Estimates for ideal, clean interfaces

Task: estimate the ML-predicted r2SCAN+rVV10 result for cubic ScPt (111) deposited on C15 ZrW$_2$ (111).
Answer: work of separation 4.1 J/m²

Q: What does ML-predicted r2SCAN+rVV10 give for orthorhombic Sr$_2$Ta$_2$O$_7$ (010) deposited on orthorhombic ZrGeTe$_4$ (010)?
A: The work of separation is 0.24 J/m².

Task: estimate the ML-predicted r2SCAN+rVV10 result for hexagonal Ho (10$\bar{1}$0) deposited on orthorhombic V$_6$Si$_5$ (011).
Answer: work of separation 3.33 J/m²

Task: estimate the ML-predicted r2SCAN+rVV10 result for Fm-3m AcH2(110) on P-3m1 TiS2(0001) (remark: this method failed a lab check: work of separation).
Answer: work of separation 1.75 J/m²

Q: What does ML-predicted r2SCAN+rVV10 give for Imm2 Cu2GeTe3(101) on P-3m1 CaO2H2(0001) (remark: this method failed a lab check: work of separation)?
A: The work of separation is 0.3 J/m².

Task: estimate the ML-predicted r2SCAN+rVV10 result for α-Pt$_2$Si (101) deposited on cubic ZnSe (111)A (remark: this method failed a lab check: work of separation).
Answer: work of separation 1.25 J/m²

Q: What does ML-predicted r2SCAN+rVV10 give for rhombohedral PdCoO$_2$ (0001) deposited on B2 HoRh (110)?
A: The work of separation is 4.63 J/m².

Task: estimate the ML-predicted r2SCAN+rVV10 result for Pm-3m YbPd(110) on Pm-3m PdCu3(100).
Answer: work of separation 2.83 J/m²

Task: estimate the ML-predicted r2SCAN+rVV10 result for hexagonal Sc$_5$Ge$_3$ (0001) deposited on hexagonal V$_2$AlC (0001).
Answer: work of separation 3.88 J/m²

Task: estimate the ML-predicted r2SCAN+rVV10 result for tetragonal Nb$_5$Se$_4$ (110) deposited on rhombohedral CdCN$_2$ (01$\bar{1}$2) (remark: this method failed a lab check: work of separation).
Answer: work of separation 0.92 J/m²

Q: What does ML-predicted r2SCAN+rVV10 give for Ru (0001) on top of Sr-ended SrZrO$_3$ (010) (remark: this method failed a lab check: a work of adhesion's change between two substrates)?
A: The work of separation is 1.11 J/m².

Task: estimate the ML-predicted r2SCAN+rVV10 result for Pnnm PtGe2(101) on P63/mmc Nb2AlC(0001).
Answer: work of separation 3.94 J/m²

Q: What does ML-predicted r2SCAN+rVV10 give for α-Ga (001) deposited on 413 MAX phase AlTi$_4$N$_3$ (0001)?
A: The work of separation is 3.79 J/m².

Q: What does ML-predicted r2SCAN+rVV10 give for orthorhombic Sr$_3$GeO (010) deposited on ferroelectric orthorhombic ZrO$_2$ (100)?
A: The work of separation is 1.47 J/m².

Task: estimate the ML-predicted r2SCAN+rVV10 result for Fm-3m Ca(111) on F-43m AlAs(110) (remark: this method failed a lab check: work of separation).
Answer: work of separation 1.46 J/m²

Task: estimate the ML-predicted r2SCAN+rVV10 result for orthorhombic SrH$_2$ (100) deposited on tetragonal WO$_3$ (001).
Answer: work of separation 1.1 J/m²